Approximate values: calculated results with some random noise added.

The short answer is that the approximate r²SCAN+rVV10 with HSE06 band edges CBO (MoSSe relative to ZrS2) for the MoSSe/ZrS2 vdW heterojunction is about 1.59 eV.
Estimated VBO (Al0.25Ga0.75N relative to GaN) for the Al0.25Ga0.75N/GaN(0001) interface (approximate r²SCAN): -0.31 eV.
Approximate r²SCAN puts the impurity segregation energy (interface minus bulk GaAs) for substitutional P on the As site at the AlAs/GaAs(001) interface (0.78×10¹⁴ per cm²) at -0.1 eV.
Checked the approximate PBE0 trap level Et − Ev (0/+) for Al at the Zr position (Al_Zr) in ordered Hf0.5Zr0.5O2 (Pc, an ordered alloy) (remark: the host may rearrange around Al_Zr(+1)) and got 1.45 eV.
Applied to the Cd–vacancy pair moving on the Zn sublattice in ZnSe (charge state -2), approximate r²SCAN gives the maximum E_saddle among steps that move the dopant as 1.10 eV.
The entry for In on Ga's site next to Li on Ga's site in β-Ga2O3 (C2/m) records the approximate HSE trap depth Ec − Et (2-/-) as about 2.19 eV.
